Approximate values: calculated results with some random noise added.

Turning to carbon on the oxygen site (C_O) in HfO2 (Pca2_1), the approximate DFT (r2SCAN) metastable charge-state transition level (+1/0) referenced to the VBM amounts to about 2.5 eV.
For the metastable charge-state transition level (-1/-2) referenced to the VBM of a lanthanum-site vacancy neighboring hydrogen at an interstitial site (V_La–H_i) in hexagonal La2O3 (P-3m1), approximate DFT (r2SCAN) yields about 0.5 eV.
The approximate DFT (r2SCAN) metastable charge-state transition level (0/-1) referenced to the VBM for tin on the indium site neighboring a gallium-site vacancy (Sn_In–V_Ga) in InGaZnO4 (P2/m, an ordered alloy) is about 0.2 eV.
Within the approximate hybrid DFT (HSE06) approximation, the metastable charge-state transition level (+3/+2) referenced to the VBM for fluorine on the oxygen site neighboring an oxygen-site vacancy (F_O–V_O) in ZrSiO4 (I4_1/amd) takes the value about 4.3 eV.
System: barium on the hafnium site (Ba_Hf) in monoclinic HfO2 (P2_1/c); functional: approximate hybrid DFT (HSE06); metastable charge-state transition level (-1/-2) referenced to the VBM: about 2.12 eV.
Note that the approximate DFT (r2SCAN) metastable charge-state transition level (0/-1) referenced to the VBM for aluminum on the zirconium site neighboring carbon on the oxygen site (Al_Zr–C_O) in m-ZrO2 is about 2.6 eV.
At the approximate DFT (r2SCAN) level, the metastable charge-state transition level (+6/+5) referenced to the VBM for C on O's site next to C on O's site in monoclinic ZrO2 (P21/c) (remark: C_O–C_O(+6) may not be converged; a level of C_O–C_O may be missing) is 1.50 eV.
The approximate hybrid DFT (HSE06) data give the metastable charge-state transition level (0/-1) referenced to the VBM for yttrium on the lanthanum site neighboring zirconium on the lanthanum site (Y_La–Zr_La) in hexagonal La2O3 as 5.28 eV.
Going by approximate hybrid DFT (HSE06), the metastable charge-state transition level (+4/+3) referenced to the VBM for an oxygen-site vacancy neighboring an oxygen-site vacancy (V_O–V_O) in rutile SnO2 (remark: v_O–v_O(+4) may not be converged) should be 1.6 eV.
Question: For magnesium on the boron site neighboring hydrogen at an interstitial site (Mg_B–H_i) in c-BN, what is the metastable charge-state transition level (0/-1) referenced to the VBM in approximate DFT (r2SCAN)? Answer: 4.86 eV.
At the approximate hybrid DFT (HSE06) level, the metastable charge-state transition level (-3/-4) referenced to the VBM for germanium on the silicon site neighboring germanium on the silicon site (Ge_Si–Ge_Si) in β-Si3N4 (remark: Ge_Si–Ge_Si(-4) has rearranged away from the named sites; Ge_Si–Ge_Si(-4) may not be converged; some electrons of Ge_Si–Ge_Si(-4) may be the host's own) is 4.81 eV.
In approximate hybrid DFT (HSE06), the metastable charge-state transition level (+1/0) referenced to the VBM associated with nitrogen on the carbon site neighboring a silicon-on-carbon antisite defect (N_C–Si_C) in 4H-SiC is about 3.27 eV.
Estimated metastable charge-state transition level (0/-1) referenced to the VBM for fluorine on the oxygen site neighboring nitrogen on the oxygen site (F_O–N_O) in HfSiO4 (I4_1/amd) (approximate hybrid DFT (HSE06)): 6.86 eV.
Estimated metastable charge-state transition level (+2/+1) referenced to the VBM for phosphorus on the silicon site neighboring fluorine at an interstitial site (P_Si–F_i) in 4H-SiC (approximate hybrid DFT (HSE06)): 1.87 eV.
For the metastable charge-state transition level (+4/+3) referenced to the VBM of nitrogen on the oxygen site (N_O) in baddeleyite-type HfO2, approximate PBE0 yields about 1.89 eV.
Q: What is the approximate hybrid DFT (HSE06) metastable charge-state transition level (-2/-3) referenced to the VBM for Ge on Y's site next to interstitial H in cubic Y2O3 (Ia-3)? A: about 5.9 eV.
Modelling an oxygen self-interstitial (O_i) in bixbyite Y2O3 with approximate DFT (r2SCAN), one finds that the metastable charge-state transition level (0/-1) referenced to the VBM is 1.35 eV.
With exchange and correlation described by approximate hybrid DFT (HSE06), the metastable charge-state transition level (+1/0) referenced to the VBM for gallium on the aluminum site neighboring zirconium on the aluminum site (Ga_Al–Zr_Al) in alpha-Al2O3 is about 6.3 eV.
